Rough figures, taken from calculations and perturbed at random

approximate HSE06 predicts that a Cd–Mg defect pair (Cd_Ga–Mg_Ga) in wurtzite GaN (P63mc) has an Eb (> 0 is attractive) for (Cd_Ga–Mg_Ga)′ formed from Cd_Ga× + Mg_Ga′ of 0.07 eV.
approximate HSE06 gives an O–Sn defect pair (O_C–Sn_C) in C (Fd-3m) an ε(+2/+1) − Ev of -0.18 eV.
approximate HSE06 predicts that Ga on Si's site next to interstitial Mn in diamond cubic Si (Fd-3m) has an Eb (> 0 is attractive) for (Ga_Si–Mn_i)× formed from Ga_Si′ + Mn_i• of 0.84 eV.
approximate HSE06 predicts that a C–Ta defect pair (C_O–Ta_Hf) in HfO2 (Pca21) has an ε(+3/-1) − Ev of 2.88 eV.
approximate HSE06 gives a Li–Zn defect pair (Li_Al–Zn_Al) in wurtzite AlN an Eb (> 0 is attractive) for (Li_Al–Zn_Al)′′ formed from Li_Al′ + Zn_Al′ of -0.26 eV.
approximate HSE06 gives Mg on Si's site next to Si on N's site in beta-Si3N4 (P63/m) an Eb (> 0 is attractive) for (Mg_Si–Si_N)••• formed from Mg_Si× + Si_N•• + h⁺ of 8.7 eV.
approximate r2SCAN gives Ti migration by the interstitial mechanism in ZrO2 (P21/c) (monoclinic, charge +2) (remark: If the spin changes on the way, to 2 unpaired electrons, the barrier in HSE06 could be as low as 2.35 eV) an E_mig along [1 0 1] of 2.53 eV.
approximate HSE06 gives a F–Ge defect pair (F_O–Ge_Ga) in monoclinic Ga2O3 an Eb (> 0 is attractive) for Fermi energy at mid-gap of -0.7 eV.
approximate HSE06 predicts that a P–F defect pair (P_Si–F_i) in alpha-quartz SiO2 (remark: F_i can rearrange into a lower defect) has an Eb (> 0 is attractive) for (P_Si–F_i)• formed from P_Si• + F_i× of 0.25 eV.
approximate HSE06 predicts that diffusion of interstitial La in garnet Al5Y3O12 (Ia-3d) (q = +3) (remark: r2SCAN's barrier changed by -0.34 eV from the smaller supercell to the larger, so it may not be converged in the cell's size; In r2SCAN a form with the displaced host atom further from the guest, or the host further rearranged, lies up to 0.4 eV below the lowest compact form) has a migration barrier in all three dimensions of 1.63 eV.
approximate HSE06 predicts that a N–N defect pair (N_O–N_O) in theta-Al2O3 (C2/m) has an Eb (> 0 is attractive) for Fermi energy at mid-gap of 1.23 eV.
approximate HSE06 predicts that a Sn–F defect pair (Sn_Ge–F_i) in zinc-blende Si0.5Ge0.5 (alloy with ordered site occupancy) (remark: Sn_Ge(0) can rearrange into a lower defect; F_i(+1) can rearrange into a lower defect; F_i can rearrange into a lower defect) has an Eb (> 0 is attractive) for (Sn_Ge–F_i)• formed from Sn_Ge× + F_i• of 0.04 eV.